* amorphous Sb35Se46S19: ML-r²SCAN+rVV10 (remark: a learned potential made the glass) density ρ 4.83 g/cm³
* Sc2RhFeO6 [P-1]: ML-r²SCAN+U me* 6.7 m_e
* amorphous SiO2–HfO2 dielectric stack incorporating a layer of B–V–O with cation fractions of 50% B and 50% V: ML-r2SCAN (remark: a learned potential made the glass; this method failed a lab check; the HfO2 is largely crystalline) Vth shift -0.195 V
* Sr6La2CdAs2Se3O4 [R3m]: ML-r²SCAN+rVV10 K0 63 GPa
* ordered KRbMnBr1.5Cl3.5 [P21]: ML-HSE06 predicted band gap Eg 1.75 eV
* Na2HgO2 (001)/BaSnF6 (01-12) stack: ML-r²SCAN+rVV10 with HSE06 band edges band offset VBM(Na2HgO2) − VBM(BaSnF6) 5.83 eV
* P6/mmm YB2(10-11) on Cccm SrGa2Te4(010): ML-r²SCAN+rVV10 (remark: this method failed a lab check) W_sep 0.94 J m-2
* BaSr2CaPd [P4/mmm]: ML-r2SCAN plasma frequency 2.59 eV
* LiMn2PSe4 [I-42m]: ML-r2SCAN mh 1.46 m_e
* SnBi2Po4 [P-4]: ML-r²SCAN+rVV10 shear modulus μ 15.3 GPa
* crystalline W3HfC4–a-HfO2 interface: ML-r2SCAN (remark: a learned potential made the glass) rigid work of separation 1.98 J m-2
* Bi4TeSeO4 [Pc]: ML-HSE06 predicted band gap Eg 1.20 eV
* Gd(OH)3 [P63/m]: ML-r²SCAN+rVV10, averaged at 300 K mean hole effective mass mh* 1.35 m_e
* Ti4ON3 [Pm-3m]: ML-r2SCAN formation energy -2.09 eV per atom
* PdMnO3 [Cc]: ML-r²SCAN+U predicted band gap Eg 0.26 eV
* Ba8MgAg2 [Cm]: ML-r2SCAN K0 11.5 GPa
* Ba2CdAs2 [Pmmn]: ML-r2SCAN directionally averaged lattice thermal conductivity κl at 300 K for a monoisotopic composition (Peierls–Boltzmann equation, r2SCAN) 1.37 W/m·K
* Th2Ni17-type Y2Zn17: ML-r2SCAN shear modulus μ 62 GPa
* Pd4AgZnI [P4/mmm]: ML-r2SCAN formation energy -0.24 eV per atom
* V4Mn3Ir [P4/mmm]: ML-r2SCAN shear modulus μ 89 GPa
* sinoite-type Si2N2O (010) covered by Os (0001): ML-r²SCAN+rVV10 with HSE06 band edges n-type Schottky barrier 4.31 eV
* RbTlTe [Cmcm]: ML-r²SCAN+rVV10 predicted band gap Eg 0.96 eV
* Tl (0001)/ZrS3 monolayer: ML-r²SCAN+rVV10 unrelaxed W_sep 0.48 J m-2
* C12H4F6 [C2/c], (1 1 0) surface plane: ML-r²SCAN+rVV10 E_vac − E_VBM 6.57 eV